Surrogate-model predictions

{"formula": "cubic GaSb (100) on top of stannite Ag2ZnSnS4 (001)", "xc": "estimated r²SCAN+rVV10", "work of separation per unit area [J m⁻²]": 0.75}
{"formula": "monoclinic CaGa4O7 (100) on top of tetragonal MgF2 (101)", "xc": "estimated r²SCAN+rVV10", "work of separation per unit area [J m⁻²]": 1.44}
{"formula": "interface between Ni (111) and ReB2 (10−10)", "xc": "estimated r²SCAN+rVV10", "remark": "this method has passed no lab check, and failed one on pairs that react", "interface separation energy [J m⁻²]": 4.78}
{"formula": "orthorhombic Ca2Si (100) on top of cubic CaSe (100)", "xc": "estimated r²SCAN+rVV10", "work of separation per unit area [J m⁻²]": 0.71}
{"formula": "fcc Cu (111) on top of bcc Li (110)", "xc": "estimated r²SCAN+rVV10", "work of separation per unit area [J m⁻²]": 2.07}
{"formula": "cubic GeTe (100) on top of tetragonal CdSnAs2 (110)", "xc": "estimated r²SCAN+rVV10", "work of separation per unit area [J m⁻²]": 0.71}
{"formula": "hexagonal Zr (0001) on top of orthorhombic SrBi2Ta2O9 (100)", "xc": "estimated r²SCAN+rVV10", "remark": "this method failed a lab check: work of separation", "work of separation per unit area [J m⁻²]": 4.67}
{"formula": "Pt(111) on RhSi(110) (FeSi structure)", "xc": "estimated r²SCAN+rVV10", "remark": "this method has passed no lab check, and failed one on pairs that react", "interface separation energy [J m⁻²]": 3.86}
{"formula": "P4/nmm CaHBr(001) on R-3m Sr3V2O8(01-12)", "xc": "estimated r²SCAN+rVV10", "work of separation per unit area [J m⁻²]": 0.33}
{"formula": "P63/mmc Ti2AlC(0001) on I4/mmm NbGa3(112)", "xc": "estimated r²SCAN+rVV10", "work of separation per unit area [J m⁻²]": 3.98}
{"formula": "tetragonal TiAl (101) on top of cubic ScAl3 (100)", "xc": "estimated r²SCAN+rVV10", "work of separation per unit area [J m⁻²]": 3.01}
{"formula": "cubic V3Sn (100) on top of cubic Ir (111)", "xc": "estimated r²SCAN+rVV10", "work of separation per unit area [J m⁻²]": 4.77}
{"formula": "fcc Ag (110) on top of rhombohedral CuRhO2 (10-14)", "xc": "estimated r²SCAN+rVV10", "remark": "this method failed a lab check: work of separation", "work of separation per unit area [J m⁻²]": 1.85}
{"formula": "Fm-3m Al(100) on I4/mmm Ba2ZrO4(001)", "xc": "estimated r²SCAN+rVV10", "remark": "this method failed a lab check: work of separation", "work of separation per unit area [J m⁻²]": 0.97}
{"formula": "cubic ZnAl2O4 (100) on top of cubic PtP2 (100)", "xc": "estimated r²SCAN+rVV10", "work of separation per unit area [J m⁻²]": 2.14}
{"formula": "monoclinic Pd7Se2 (001) on top of tetragonal TiAl3 (001)", "xc": "estimated r²SCAN+rVV10", "work of separation per unit area [J m⁻²]": 4.16}
{"formula": "tetragonal Hf3Ge2 (110) on top of tetragonal Ta5Si3 (110)", "xc": "estimated r²SCAN+rVV10", "work of separation per unit area [J m⁻²]": 4.44}
{"formula": "fcc Ag (111) on top of cubic FeNi3 (111)", "xc": "estimated r²SCAN+rVV10", "work of separation per unit area [J m⁻²]": 2.81}
{"formula": "zinc-blende BeTe (110) on top of tetragonal LuVO4 (100)", "xc": "estimated r²SCAN+rVV10", "work of separation per unit area [J m⁻²]": 0.46}
{"formula": "I-42m V3S(100) on Pm-3m SrZrO3(100)", "xc": "estimated r²SCAN+rVV10", "remark": "this method failed a lab check: work of separation", "work of separation per unit area [J m⁻²]": 2.07}
{"formula": "hcp Os (0001) on top of orthorhombic BaAg2 (011)", "xc": "estimated r²SCAN+rVV10", "work of separation per unit area [J m⁻²]": 2.26}
{"formula": "cubic LaPd3 (110) on top of hexagonal NbB2 (0001)", "xc": "estimated r²SCAN+rVV10", "work of separation per unit area [J m⁻²]": 4.12}
{"formula": "hexagonal V2AlC (0001) on top of orthorhombic FeAl3Si2 (001)", "xc": "estimated r²SCAN+rVV10", "work of separation per unit area [J m⁻²]": 4.16}
{"formula": "cubic SrPd2 (111) on top of cubic AgCl (100)", "xc": "estimated r²SCAN+rVV10", "remark": "this method failed a lab check: work of separation", "work of separation per unit area [J m⁻²]": 1.48}
{"formula": "interface between Cu (111) and YB-ended YB2 (11−21)", "xc": "estimated r²SCAN+rVV10", "remark": "this method has passed no lab check, and failed one on pairs that react", "interface separation energy [J m⁻²]": 2.92}
{"formula": "Fd-3m LaRh2(111) on Fm-3m RbF(100)", "xc": "estimated r²SCAN+rVV10", "remark": "this method failed a lab check: work of separation", "work of separation per unit area [J m⁻²]": 0.65}
{"formula": "hexagonal Cd (0001) on top of monoclinic Zn2V2O7 (110)", "xc": "estimated r²SCAN+rVV10", "remark": "this method failed a lab check: work of separation", "work of separation per unit area [J m⁻²]": 0.59}
{"formula": "D0a TaNi3 (100) on top of cubic AuZn (111)", "xc": "estimated r²SCAN+rVV10", "work of separation per unit area [J m⁻²]": 3.21}
{"formula": "C2/m Sr2Ru3O10(10-1) on I4/mcm Mo2B(001)", "xc": "estimated r²SCAN+rVV10", "work of separation per unit area [J m⁻²]": 5.41}
{"formula": "cubic Ir (100) on top of orthorhombic SiS2 (010)", "xc": "estimated r²SCAN+rVV10", "remark": "this method failed a lab check: work of separation", "work of separation per unit area [J m⁻²]": 2.4}
{"formula": "I41/amd Mo2N(100) on Fm-3m Ag(110)", "xc": "estimated r²SCAN+rVV10", "work of separation per unit area [J m⁻²]": 2.28}
{"formula": "oP10-CrB4 (101) on top of cubic LuMg (110)", "xc": "estimated r²SCAN+rVV10", "work of separation per unit area [J m⁻²]": 3.33}